These calculated values have been blurred a little, so none is exact

Q: What does approximate HSE06 give for C on O's site next to Sr on Hf's site in monoclinic HfO2 (space group P21/c)?
A: The transition level above valence band (-2/-3) is 4.15 eV.

Q: What does approximate HSE06 give for Pd on Si's site next to interstitial H in diamond cubic Si (space group Fd-3m)?
A: The binding energy (positive if they attract) (Pd_Si(0) + H_i(+1) → Pd_Si–H_i(+1)) is 1.01 eV.

Q: What does approximate HSE06 give for Al migration by the vacancy mechanism in BN (space group F-43m) (zinc-blende, on B's site, paired with a vacancy of B, charge -3)?
A: The migration barrier (in all three dimensions) is 3.79 eV.

Q: What does approximate HSE06 give for a N–O defect pair (NC–OC) in 4H-silicon carbide (space group P6_3mc)?
A: The binding energy (positive if they attract) (between neutral defects) is 0.26 eV.

Task: estimate the approximate HSE06 result for migration of the Pt interstitial in corundum aluminium oxide (space group R-3c) (+2 charge state, unpaired electrons: 2) (remark: If the spin changes on the way, to 0 unpaired electrons, the barrier in r2SCAN could be as low as 1.50 eV; If the spin changes on the way, to 0 unpaired electrons, the barrier in HSE06 could be as low as 1.47 eV).
Answer: migration barrier (in all three dimensions) 2.83 eV

Q: What does approximate r2SCAN give for migration of the Ta interstitial in bixbyite yttrium(III) oxide (space group Ia-3) (+2 charge state, unpaired electrons: 3) (remark: If the spin changes on the way, to 1 unpaired electrons, the barrier in r2SCAN could be as low as 2.12 eV; If the spin changes on the way, to 1 unpaired electrons, the barrier in HSE06 could be as low as 2.26 eV)?
A: The migration barrier (in all three dimensions) is 2.65 eV.

Q: What does approximate HSE06 give for a N–H defect pair (N_O–H_i) in beta-gallia (space group C2/m)?
A: The binding energy (positive if they attract) (between neutral defects) is 3.67 eV.

Task: estimate the approximate HSE06 result for a Ge–H defect pair (Ge_C–H_i) in cubic diamond (carbon) (remark: Ge_C–H_i(0) is lower with its parts further apart).
Answer: transition level above valence band (0/-1) 3.7 eV

Task: estimate the approximate HSE06 result for a F–La defect pair (FO–LaHf) in zircon-type hafnium orthosilicate (remark: the host may rearrange around F_O–La_Hf(-2); the host may rearrange around F_O(-1)).
Answer: binding energy (positive if they attract) (Fermi level at the conduction band's bottom) -0.04 eV

Task: estimate the approximate HSE06 result for a Si–N defect pair (Si_Al–N_i) in wurtzite aluminum nitride (space group P6_3mc) (remark: the host may rearrange around Si_Al–N_i(-2)).
Answer: transition level below conduction band (0/-2) 0.56 eV

Task: estimate the approximate r2SCAN result for migration of the Na interstitial in rhombohedral lithium tantalate (space group R3c) (+1 charge state).
Answer: migration barrier (in all three dimensions) 2.89 eV

Q: What does approximate HSE06 give for a Ca–Sc defect pair (CaZr–ScZr) in monoclinic zirconium oxide?
A: The binding energy (positive if they attract) (Fermi level at mid-gap) is -0.42 eV.

Task: estimate the approximate HSE06 result for a vacancy of Ge next to a vacancy of O in alpha-quartz GeO2 (space group P3121) (remark: the host may rearrange around v_Ge–v_O(0); v_Ge–v_O(0) may not be converged; v_Ge–v_O can rearrange into a lower defect; v_Ge can rearrange into a lower defect).
Answer: binding energy (positive if they attract) (v_Ge(0) + v_O(0) → v_Ge–v_O(0)) 4.1 eV

Q: What does approximate HSE06 give for an Al–Y defect pair (AlZr–YHf) in ordered Hf0.5Zr0.5O2 (space group Pc) (atomically ordered alloy)?
A: The binding energy (positive if they attract) (Al_Zr(-1) + Y_Hf(-1) → Al_Zr–Y_Hf(-2)) is 0.56 eV.

Q: What does approximate r2SCAN give for migration of the Mo interstitial in diamond-cubic germanium (space group Fd-3m) (neutral) (remark: At the highest saddle the closed shell isn't the lowest electronic state; If the spin changes on the way, to 2 unpaired electrons, the barrier in r2SCAN in the smaller cell could be as low as 0.80 eV; If the spin changes on the way, to 4 unpaired electrons, the barrier in r2SCAN could be as low as 0.80 eV; If the spin changes on the way, to 4 unpaired electrons, the barrier in HSE06 could be as low as 0.87 eV)?
A: The migration barrier (in all three dimensions) is 1.06 eV.

Q: What does approximate HSE06 give for a Li–Li defect pair (LiZn–LiZn) in wurtzite zinc(II) oxide (remark: Li_Zn probably holds its hole too weakly here)?
A: The binding energy (positive if they attract) (Li_Zn(-1) + Li_Zn(-1) → Li_Zn–Li_Zn(-2)) is -0.34 eV.

Task: estimate the approximate r2SCAN result for Mn migration by the vacancy mechanism in Ta (space group Im-3m) (bcc, on Ta's site, paired with a vacancy of Ta).
Answer: migration barrier (in all three dimensions) 1.2 eV

Q: What does approximate r2SCAN give for Ta migration by the interstitial mechanism in InP (space group F-43m) (zinc-blende, charge +4, unpaired electrons: 1)?
A: The migration barrier (in all three dimensions) is 1.56 eV.

Q: What does approximate r2SCAN give for the Nb–vacancy pair moving on the Pt sublattice in fcc platinum (space group Fm-3m) (remark: The lowest form has the vacancy as far from the guest as the definition allows, so they may repel, and be kept together only by the definition)?
A: The migration barrier (in all three dimensions) is 2.37 eV.

Q: What does approximate HSE06 give for F on O's site next to a vacancy of Sc in cubic Sc2O3 (space group Ia-3) (remark: the host may rearrange around F_O–v_Sc(+2); the host may rearrange around F_O–v_Sc(+1))?
A: The transition level above valence band (+2/+1) is 0.91 eV.

Task: estimate the approximate HSE06 result for Ga on Si's site next to Ga on Si's site in alpha-quartz SiO2 (space group P3221).
Answer: transition level above valence band (-1/-2) 2.79 eV

Q: What does approximate HSE06 give for a Fe–In defect pair (FeGa–InGa) in wurtzite gallium(III) nitride (space group P6_3mc)?
A: The binding energy (positive if they attract) (Fermi level at mid-gap) is 0.14 eV.

Q: What does approximate HSE06 give for Hf on In's site next to a vacancy of Ga in InGaZnO4 (space group P2/m) (an ordered alloy) (remark: Hf_In–v_Ga(+3) can rearrange into a lower defect; the host may rearrange around Hf_In–v_Ga(+3); Hf_In–v_Ga(+2) can rearrange into a lower defect; the host may rearrange around Hf_In–v_Ga(+2); Hf_In–v_Ga can rearrange into a lower defect)?
A: The transition level above valence band (+3/+2) is 0.46 eV.